{"formula": "MnCoGa2", "sg": "R-3m", "xc": "ML-r2SCAN", "predicted band gap [eV]": 0.0}
{"formula": "orthorhombic MgMn3CrO8", "sg": "Imm2, No. 44", "xc": "ML-r2SCAN+U", "predicted band gap [eV]": 0.8}
{"formula": "fcc strontium", "case": "Ga as a dilute alloying solute", "xc": "ML-r2SCAN", "enthalpy of solution from the pure element [eV]": -0.1}
{"formula": "monoclinic strontium metasilicate", "sg": "C2/c, No. 15", "case": "interstitial hydrogen", "xc": "an ML model of the study of a defect (r2SCAN, against HSE06's band edges)", "remark": "further charges may be stable", "energy of formation of the defect with the Fermi energy at the gap centre, in the growth limit that favours it [eV]": 1.1}